Values estimated by a neural network (not first-principles results):

[ML-DFT-r2SCAN] Y2Ni2Ag (P4/mbm): elastic constant C11 = 123 GPa